Surrogate-model predictions

{"formula": "C15 YPt2(110)/cubic Cu3TaSe4(100)", "xc": "estimated r2SCAN+rVV10", "remark": "this method failed a lab check: work of separation", "work of interfacial separation [J m⁻²]": 1.36}
{"formula": "tetragonal ZnGeP2(100)/cubic AlP(100)", "xc": "estimated r2SCAN+rVV10", "work of interfacial separation [J m⁻²]": 2.38}
{"formula": "Fm-3m K2Se(110) on Pm-3m Ca3PN(110)", "xc": "estimated r2SCAN+rVV10", "work of interfacial separation [J m⁻²]": 0.55}
{"formula": "tetragonal NbPd3(112)/β-K2SO4(100)", "xc": "estimated r2SCAN+rVV10", "remark": "this method failed a lab check: work of separation", "work of interfacial separation [J m⁻²]": 0.37}
{"formula": "hexagonal AuSn(10-11)/rhombohedral NaTlO2(10-14)", "xc": "estimated r2SCAN+rVV10", "remark": "this method failed a lab check: work of separation", "work of interfacial separation [J m⁻²]": 1.13}
{"formula": "Pnnm Zr2Se(010) on R-3m PtCoO2(0001)", "xc": "estimated r2SCAN+rVV10", "work of interfacial separation [J m⁻²]": 5.87}
{"formula": "cubic TiN(100)/tetragonal TiH2(101)", "xc": "estimated r2SCAN+rVV10", "work of interfacial separation [J m⁻²]": 1.54}
{"formula": "cubic ScPtSb(110)/tetragonal MgF2(110)", "xc": "estimated r2SCAN+rVV10", "work of interfacial separation [J m⁻²]": 1.16}
{"formula": "P63/mmc C(0001) on Fm-3m SrO(100)", "xc": "estimated r2SCAN+rVV10", "remark": "this method failed a lab check: work of separation", "work of interfacial separation [J m⁻²]": 0.37}
{"formula": "P-3m1 Ta2C(10-10) on I4/mcm Nb5Ge3(110)", "xc": "estimated r2SCAN+rVV10", "work of interfacial separation [J m⁻²]": 6.37}
{"formula": "P213 ZrOS(110) on Fd-3m Co3O4(110)", "xc": "estimated r2SCAN+rVV10", "work of interfacial separation [J m⁻²]": 1.92}
{"formula": "α-V2C(110)/Ruddlesden-Popper Ba2ZrS4(001)", "xc": "estimated r2SCAN+rVV10", "remark": "this method failed a lab check: work of separation", "work of interfacial separation [J m⁻²]": 1.8}
{"formula": "tetragonal InGaAs2(001) [zincblende (100)]/tetragonal ZnSiAs2(101)", "xc": "estimated r2SCAN+rVV10", "work of interfacial separation [J m⁻²]": 1.27}
{"formula": "L12 HfIr3(100)/orthorhombic SrZrO3(010)", "xc": "estimated r2SCAN+rVV10", "remark": "this method failed a lab check: work of separation", "work of interfacial separation [J m⁻²]": 2.88}
{"formula": "P4/mmm TiAl(101) on R-3m RbDyS2(10-14)", "xc": "estimated r2SCAN+rVV10", "remark": "this method failed a lab check: work of separation", "work of interfacial separation [J m⁻²]": 1.37}
{"formula": "P4/nmm Bi2OS2(001) on I4/mmm La2O2Te(102)", "xc": "estimated r2SCAN+rVV10", "work of interfacial separation [J m⁻²]": 0.63}
{"formula": "α-Pt2Si(112)/fcc Pd(100)", "xc": "estimated r2SCAN+rVV10", "work of interfacial separation [J m⁻²]": 3.66}
{"formula": "cubic Ge(110)/orthorhombic LaGaO3(001)", "xc": "estimated r2SCAN+rVV10", "work of interfacial separation [J m⁻²]": 1.18}
{"formula": "P-62m CaAgAs(10-10) on Fm-3m SrSe(100)", "xc": "estimated r2SCAN+rVV10", "work of interfacial separation [J m⁻²]": 0.78}
{"formula": "rhombohedral UO2F2(0001)/orthorhombic RuGa2(010)", "xc": "estimated r2SCAN+rVV10", "work of interfacial separation [J m⁻²]": 0.63}
{"formula": "Pm-3m YMg(110) on P63/mmc NiSb(10-10)", "xc": "estimated r2SCAN+rVV10", "work of interfacial separation [J m⁻²]": 2.38}
{"formula": "P3121 IrGe4(10-11) on P42/mnm IrO2(110)", "xc": "estimated r2SCAN+rVV10", "work of interfacial separation [J m⁻²]": 2.18}
{"formula": "C15 YPt2(111)/tetragonal Hf2Ge(112)", "xc": "estimated r2SCAN+rVV10", "work of interfacial separation [J m⁻²]": 4.31}
{"formula": "Rh(001)/Pt-terminated PtCoO2(0001) (delafossite structure) stack", "xc": "estimated r2SCAN+rVV10", "remark": "this method has passed no lab check, and failed one on pairs that react", "work of separation (WoS) [J m⁻²]": 5.55}